HfRu(110)/PbS(110) was studied in ML-r2SCAN+rVV10 with HSE06 band edges (remark: this method failed a lab check), where its Schottky barrier height for electrons equals -0.28 eV.
Within ML-r2SCAN meta-GGA, a (1 1 1) slab of orthorhombic SrZr2N2S2 [Amm2, #38] is found to have a specific surface energy of 0.89 J m-2.
amorphous SrO on InGaAs2 was studied in ML-r2SCAN with hybrid band edges (remark: a learned potential made the glass; this method failed a lab check), where its electron barrier height equals 1.82 eV.
the Al0.875Ga0.125Sb/AlAs0.0625Sb0.9375 interface, (001) orientation, at the in-plane lattice constant of In0.875Al0.125As was studied in ML-HSE06+SOC (remark: this method failed a lab check), where its CBM of AlAs0.0625Sb0.9375 relative to Al0.875Ga0.125Sb equals 0.00 eV.
Within ML-r2SCAN meta-GGA, GeTaN3 [I-4m2] is found to have an average linear thermal expansion coefficient at 300 K of 2.0 ppm/°C.
Within ML-r2SCAN meta-GGA, melt-quenched amorphous Ta-doped SiO2 (10 cation % Ta) (remark: a learned potential made the glass) is found to have an ε(0) of 4.46.
orthorhombic BiTa3O9 [Pnma, #62] was studied in ML-r2SCAN+rVV10, where its predicted VBM–CBM gap equals 3.26 eV.
Within ML-r2SCAN meta-GGA, dilute-limit Hf incorporation in face-centered cubic zirconium is found to have a dissolution energy from the elemental solute of 0.17 eV.
Within ML-r2SCAN meta-GGA, orthorhombic CaYCuS3 [Cmcm, #63] is found to have a static dielectric constant κ of 15.7.
triclinic MnZnW7Se7F18 [P-1, #2] was studied in ML-HSE06 hybrid DFT, where its high-frequency relative permittivity equals 4.76.
Within ML-r2SCAN+rVV10, amorphous Ti39B29P16Zr16 oxide (remark: a learned potential made the glass) is found to have a Young's modulus of 80 GPa.
Within ML-r2SCAN meta-GGA, the (02-21) surface of Hf2TaCo3 [R-3m] is found to have a work function φ of 4.02 eV.
Within ML-HSE06+SOC, MgS0.8125Se0.0625Te0.125/AlAs on GaAs(001) (remark: this method failed a lab check) is found to have a CBM of AlAs relative to MgS0.8125Se0.0625Te0.125 of -0.15 eV.
monoclinic HgTeI [C2/m, #12] was studied in ML-HSE06 with spin-orbit coupling where it matters, over all directions, where its average electron effective mass equals 0.29 m_e.
Within ML-HSE06+SOC, In0.375Ga0.625As0.875Sb0.125/In0.5625Ga0.4375As on Ge(110) (remark: this method failed a lab check) is found to have a CBM of In0.5625Ga0.4375As relative to In0.375Ga0.625As0.875Sb0.125 of -0.09 eV.
Within ML-r2SCAN with HSE06 band edges, Zr2Ag deposited on AlN(0001) (remark: this method failed a lab check) is found to have a Schottky barrier height for electrons of 2.80 eV.
Within ML-r2SCAN+rVV10 with HSE06 band edges, the trigonal La2O3(0001)/CaBr2(100) interface, fit 3 is found to have a VBM of La2O3 relative to CaBr2 of 0.65 eV.
A (10-14) slab of rhombohedral SrMnZr2O6 [R3, #146] (from the bulk band edges) was studied in ML-r2SCAN+U, where its ionisation energy equals 5.10 eV.
Within an ML model of a dielectric-dependent hybrid+SOC, Ba0.5Sr0.5ZrO3/NaSbO3 on Sr0.5Ca0.5GeO3(001) (remark: this method failed a lab check) is found to have a VBM of Ba0.5Sr0.5ZrO3 relative to NaSbO3 of 0.78 eV.
Within ML-r2SCAN+rVV10 with HSE06 band edges, the interface between Y(0001) and layered boron nitride-type BN(0001) is found to have a Schottky barrier height for electrons of 1.74 eV.
Within ML-r2SCAN+U, La5Fe3Ni4Ir2O23 [P6/mmm] is found to have a K0 of 166 GPa.
Within ML-r2SCAN meta-GGA, a (1 1 0) slab of triclinic Li2Cd3GeTe4S2 [P1, #1] (from the bulk band edges) is found to have an ionisation energy of 5.63 eV.
Within ML-HSE06 hybrid DFT, N_O in orthorhombic MgAl2O4 (magnesium aluminate) [Pnma, #62] (remark: further charges may be stable) is found to have a transition level ε(0/-1) measured from the VBM of 1.85 eV.
Lu3TaSnO4F8 [R-3m] was studied in ML-r2SCAN meta-GGA, where its static dielectric constant κ equals 26.8.
the In0.3125Al0.6875As/In0.8125Ga0.1875As0.625Sb0.375 interface, (001) orientation, at the in-plane lattice constant of InP was studied in ML-HSE06+SOC (remark: this method failed a lab check), where its CBM of In0.8125Ga0.1875As0.625Sb0.375 relative to In0.3125Al0.6875As equals -0.73 eV.
cubic Pb2Ho2O7 [Fd-3m, #227] was studied in ML-r2SCAN meta-GGA, where its average electron effective mass equals 0.34 m_e.
Within ML-r2SCAN meta-GGA, a (1 0 0) slab of tetragonal AsVO4 [I4_1/amd, #141] is found to have an ionisation energy of 6.95 eV.
Within ML-RPBE, a (0 0 1) slab of monoclinic Zr2OPSe2 [P2_1/m, #11] is found to have a C adsorption energy (RPBE) of 4.36 eV.
Within ML-r2SCANh, monoclinic Fr2SrTi10O22 [Cm, #8] (remark: without LO-TO splitting) is found to have a highest phonon wavenumber at q = 0 (without LO–TO splitting) of 923 cm-1.
the β-AlIn0.25Ga0.75O3/β-AlGaO3 interface, (010) orientation, at the in-plane lattice constant of β-Al0.25Ga1.75O3 was studied in an ML model of a dielectric-dependent hybrid+SOC (remark: this method failed a lab check), where its CBM of β-AlGaO3 relative to β-AlIn0.25Ga0.75O3 equals 0.49 eV.
Within ML-r2SCAN meta-GGA, a (0 1 0) slab of orthorhombic Rb4Mg3F10 [Cmce, #64] is found to have a specific surface energy of 0.29 J m-2.
the BaB2Se6(001)/ZnSiN2(100) interface was studied in ML-r2SCAN+rVV10 with HSE06 band edges, where its VBM of BaB2Se6 relative to ZnSiN2 equals 0.89 eV.